Machine-learning estimates, not calculations

ML-predicted DFT-HSE06 predicts that carbon-vacancy-assisted migration of carbon-site copper in silicon carbide (SiC) (space group #186) (4H, 1+ charge state) has a migration barrier of 4.02 eV.
ML-estimated DFT-HSE06 gives the copper–beryllium complex (Cu$_\text{i}$–Be$_\text{Al}$) in corundum (aluminum oxide) an E$_{bind}$ (energy cost of separating the pair) for neutral defects of 7.64 eV.
ML-DFT-HSE06 predicts that the cobalt–niobium complex (Co$_\text{i}$–Nb$_\text{Hf}$) in monoclinic hafnia has an E$_{bind}$ (energy cost of separating the pair) for Nb$_\text{Hf}^{1-}$ + Co$_\text{i}^{1-}$ + e⁻ ⇌ (Nb$_\text{Hf}$-Co$_\text{i}$)$^{3-}$ of 0.26 eV.
estimated DFT-HSE06 predicts that Sb on Si's site next to Zn on Si's site in zinc-blende SiGe (space group F-43m) (an ordered alloy) has an E$_{bind}$ (energy cost of separating the pair) for Sb$_\text{Si}^{1+}$ + Zn$_\text{Si}^{1-}$ ⇌ (Sb$_\text{Si}$-Zn$_\text{Si}$)$^{0}$ of 0.34 eV.
ML-DFT-HSE06 predicts that the vacancy–vacancy complex (VGa–VGa) in gallium(III) nitride (GaN) (remark: shallow levels aren't counted) has an ε(2+/1+) − E$_v$ of 0.35 eV.